Estimates for ideal, clean interfaces

Crystal & Method & Remark & Result \\
\hline
bismuth tantalate (010)/BaSiN₂(010) junction & estimated r²SCAN+rVV10 & - & separation work 0.58 J m-2 \\
potassium auride oxide (100)/barium antimonate (101̄2) junction & estimated r²SCAN+rVV10 & - & separation work 1 J m-2 \\
MgPd(100)/holmium(101̄0) junction & estimated r²SCAN+rVV10 & - & separation work 3.4 J m-2 \\
cobalt(0001) on top of C49-structured hafnium disilicide (111) & estimated r²SCAN+rVV10 & this method has passed no lab check, and failed one on pairs that react & ideal work of separation (W_sep) 3.77 J m-2 \\